Estimated by a model fitted to DFT

ML-estimated r2SCAN+rVV10 run on Pnma Cr3C2(001) on Im-3m Fe(110) finished: work of separation (WoS) = 5 J/m2
ML-estimated r2SCAN+rVV10 run on LaPd3(100) (Pm-3m)/PdS(001) (P42/m) stack (remark: this method failed a lab check: work of separation) finished: work of separation (WoS) = 2.6 J/m2
ML-estimated r2SCAN+rVV10 run on Ag2SO4(001) (Fddd)/SrGeTeO6(0001) (P312) stack finished: work of separation (WoS) = 0.6 J/m2
ML-estimated r2SCAN+rVV10 run on NiSb2(110) (Pnnm)/InGaAs2(100) (P-4m2) [zincblende (110)] stack (remark: this method failed a lab check: work of separation) finished: work of separation (WoS) = 1.2 J/m2
ML-estimated r2SCAN+rVV10 run on NbTe2(10-1) (C2/m)/YbIn(100) (Pm-3m) stack finished: work of separation (WoS) = 1.6 J/m2
ML-estimated r2SCAN+rVV10 run on WO3(001) (P4/nmm)/Cu3VS4(100) (P-43m) stack finished: work of separation (WoS) = 0.5 J/m2
ML-estimated r2SCAN+rVV10 run on TaTe2(20-1) (C2/m)/Nb3Ge(111) (Pm-3n) stack finished: work of separation (WoS) = 2.1 J/m2
ML-estimated r2SCAN+rVV10 run on Zr2Ni(110) (I4/mcm)/ZrB2(10-11) (P6/mmm) stack finished: work of separation (WoS) = 4 J/m2
ML-estimated r2SCAN+rVV10 run on Ta2C(0001) (P-3m1)/PdTe2(0001) (P-3m1) stack finished: work of separation (WoS) = 2.7 J/m2
ML-estimated r2SCAN+rVV10 run on Pm-3m YAg(111) on Fm-3m Ag(111) finished: work of separation (WoS) = 2.2 J/m2
ML-estimated r2SCAN+rVV10 run on P63/mmc MoSe2(0001) on I4/mmm Ba2ZrO4(110) finished: work of separation (WoS) = 0.4 J/m2
ML-estimated r2SCAN+rVV10 run on Bi2Ru2O7(111) (Fd-3m)/Co2B(110) (I4/mcm) stack finished: work of separation (WoS) = 2.9 J/m2
ML-estimated r2SCAN+rVV10 run on Pm-3m BaNbO3(100) on P-6m2 NbN(10-12) finished: work of separation (WoS) = 3.3 J/m2
ML-estimated r2SCAN+rVV10 run on SrTl(110) (Pm-3m)/BaZrO3(110) (Pm-3m) stack (remark: this method failed a lab check: work of separation) finished: work of separation (WoS) = 1.4 J/m2
ML-estimated r2SCAN+rVV10 run on Pm-3m MgAg(111) on Pm-3m HoHg(111) finished: work of separation (WoS) = 2.1 J/m2
ML-estimated r2SCAN+rVV10 run on NiSi(001) (Pnma)/NaInSe2(11-20) (R-3m) stack (remark: this method failed a lab check: work of separation) finished: work of separation (WoS) = 1.2 J/m2